Machine-learning estimates for real and hypothetical materials (not calculations)

According to ML-DFT-HSE06, As2GeSr in C2/c, no. 15 has an estimated bandgap energy of 1.14 eV.
At the ML-DFT-r2SCAN level, a dilute La solute in Zn in Im-3m, no. 229 shows a solution energy referenced to the solute's elemental chemical potential of 0.07 eV.
According to ML-DFT-r2SCAN, Sc2CuSiSb2 in P4/mmm has a K_0 of 84 GPa.
According to ML-r2SCAN with HSE06 band edges, a N_O center in O6P2Zn in C2/c, no. 15 (in the growth regime where the defect forms most readily) (remark: further charges may be stable) has a formation energy ΔE_f with the Fermi level at the center of the bandgap of 1.11 eV.
At the ML-r2SCAN+rVV10 level, a dilute Si solute in P in R-3m shows a solution energy referenced to the solute's elemental chemical potential of 0.51 eV.
According to ML-DFT-r2SCAN, a dilute Sc solute in Nb in P63/mmc, no. 194 has a solution energy referenced to the solute's elemental chemical potential of 0.36 eV.
At the ML-DFT-r2SCAN level, La8Pd2Ru3Y6 in C2/c, no. 15 shows a shear modulus of 17.4 GPa.
According to ML-DFT-HSE06, the (110) ordered Li3Ta0.5Nb0.5Te4 surface in P-4m2, no. 115 (from the bulk band edges) has a valence band maximum below the vacuum level of 5.08 eV.
According to ML-r2SCAN with HSE06 band edges, a Li_Cd center in Ba2Cd2GeSi4 in Pm, no. 6 (in the growth regime where the defect forms most readily) (remark: further charges may be stable) has a formation energy ΔE_f with the Fermi level at the center of the bandgap of 0.11 eV.
According to ML-r2SCAN+rVV10 with HSE06 band edges, BaF2(111) on a GaAs(111)B substrate, coincidence cell 2 has a VBM of BaF2 relative to GaAs of -5.08 eV.
At the ML-DFT-HSE06 level, Nb3SbSe2 in P-3m1 shows an estimated bandgap energy of 0.00 eV.
At the ML-DFT-r2SCAN level, As3Se6Y7 in C2/m, no. 12 shows a ΔH_f of -2.04 eV/atom.
According to ML-RPBE, the (010) La2NSn surface in Cccm, no. 66 has a RPBE-calculated hydrogen adsorption energy ΔE_H* of -0.34 eV.
At the ML-r2SCAN+rVV10 level, Ra9Hg2Se9 in I4/mmm (remark: without LO-TO splitting) shows an ω_max(Γ) of 145 cm-1.
At the ML-r2SCAN+rVV10 level, AsKS5Se in Pmn21, no. 31 shows a K_0 of 13.4 GPa.
At the ML-DFT-r2SCAN level, B4C4Ta in I4/m, no. 87 shows an electrical resistivity at 300 K of 34.5 μΩ-cm.